Properties predicted by machine learning for possibly hypothetical materials (not first-principles results)

Calculations on crystalline ZrC on amorphous ZrO2 with ML-r²SCAN (remark: a learned potential made the glass; this method failed a lab check) yield a WF_eff of 4.39 eV.
Calculations on orthorhombic Rb<sub>2</sub>CsPuO<sub>5</sub> [Immm] with ML-HSE yield a predicted E<sub>g</sub> of 3.13 eV.
Calculations on Mg2O3 [Fdd2] with ML-r²SCAN yield a static dielectric constant κ of 8.0.
Calculations on TaVZn2O6F2 [Pnma] with ML-r²SCAN (remark: without LO-TO splitting) yield a highest-frequency Γ mode without LO–TO splitting of 993 cm⁻¹.
Calculations on amorphous Al70Si30 oxynitride with 5% N with ML-r²SCAN (remark: a learned potential made the glass) yield a formation energy of -2.94 eV/atom.
With ML-r2SCAN+rVV10, we obtain for a neutral Te vacancy in HgZn4Te5 [R3m] (Te-rich) a formation energy E<sub>f</sub> of 1.63 eV.
With ML-r²SCAN, we obtain for a (001) slab of orthorhombic Hf<sub>3</sub>AlN [Cmcm] a WF of 3.73 eV.
With ML-r2SCAN+rVV10, we obtain for Rb3Sr2CaBr9 [P-3m1] a predicted E<sub>g</sub> of 4.84 eV.
Calculations on a P dopant on an As site (PAs) in monoclinic Ba<sub>2</sub>Sr<sub>3</sub>As<sub>4</sub> [P2<sub>1</sub>/c] (in the growth environment that most promotes this defect) with ML-r2SCAN+rVV10 with HSE06 band edges (remark: further charges may be stable) yield a formation energy with the Fermi level at midgap of 0.00 eV.
Calculations on the In<sub>0.0625</sub>Al<sub>0.3125</sub>Ga<sub>0.625</sub>N–In<sub>0.0625</sub>Al<sub>0.6875</sub>Ga<sub>0.25</sub>N heterointerface, strained to GaN (10−10) with ML-HSE06 with spin–orbit coupling (remark: this method failed a lab check) yield a conduction band offset ΔE<sub>c</sub> (positive if lower in the first layer) of 0.37 eV.
Calculations on V2AlC on Si(001) with ML-r²SCAN yield a specific interfacial energy of 0.80 J/m^2.
Calculations on P-3m1 HfTe2(0001) on R-3m Sb2Te2Se(0001) with ML-r2SCAN+rVV10 (remark: this method failed a lab check) yield a work of interfacial separation of 0.28 J/m^2.
With ML-r2SCAN with HSE06 band edges, we obtain for Ni on Cu's site in CaCu2S2 [P-3m1] (remark: further charges may be stable) a donor level (1+/0) above E<sub>v</sub> of 0.58 eV.
Calculations on tetragonal ZrTi<sub>2</sub>Pd<sub>9</sub> [P4/mmm] with ML-r²SCAN yield a shear modulus G of 91 GPa.
Calculations on amorphous As47Ge18Se35 with ML-r2SCAN with HSE06's shift (remark: a learned potential made the glass; this method failed a lab check) yield a predicted E<sub>g</sub> (Tauc) of 1.14 eV.
Calculations on non-crystalline silicon boron aluminum hafnium oxynitride (Si<sub>0.87</sub>B<sub>0.06</sub>Al<sub>0.04</sub>Hf<sub>0.03</sub>O<sub>0.67</sub>N<sub>0.853</sub>) with ML-r2SCAN+rVV10 (remark: a learned potential made the glass) yield an elastic modulus of 170 GPa.
With ML-r²SCAN, we obtain for Ta<sub>3</sub>Ca on top of a-ZrO<sub>2</sub>, with 2 O/nm² at the interface (remark: a learned potential made the glass) an unrelaxed interfacial separation energy per unit area of 3.36 J/m^2.
With ML-r2SCAN with hybrid band edges, we obtain for a-Hf<sub>0.6</sub>Y<sub>0.4</sub>O<sub>1.8</sub>Pr<sub>0.2</sub> deposited on monolayer WS<sub>2</sub> (remark: a learned potential made the glass; this method failed a lab check; 4f levels left out) a conduction band offset ΔE<sub>c</sub> (positive if lower in the semiconductor) of 2.92 eV.
Calculations on a S dopant on a F site (SF) in monoclinic lithium tetrafluoroaurate (LiAuF<sub>4</sub>) [C2/c] with ML-r2SCAN with HSE06 band edges (remark: further charges may be stable) yield a donor level (1+/0) above E<sub>v</sub> of 1.92 eV.
With ML-r²SCAN, we obtain for tetragonal PdRh<sub>2</sub>La<sub>3</sub> [P4/mmm] a bulk resistivity at room temperature of 27.7 uOhm cm.
Calculations on double-layer TaHgTe<sub>3</sub> with ML-r2SCAN+rVV10 (remark: this method failed a lab check) yield an interlayer separation energy of 0.346 J/m^2.
With ML-r²SCAN, we obtain for crystalline V3TaN4 on amorphous Al2O3 (remark: a learned potential made the glass) an unrelaxed interfacial separation energy per unit area of 1.36 J/m^2.
With ML-r²SCAN, we obtain for Hf8In4N5 [P-3m1] a B<sub>0</sub> of 157 GPa.
Calculations on trigonal Bi<sub>8</sub>HgGe<sub>7</sub>Se<sub>20</sub> [P3m1] with ML-r2SCAN+rVV10 yield a B<sub>0</sub> of 34.5 GPa.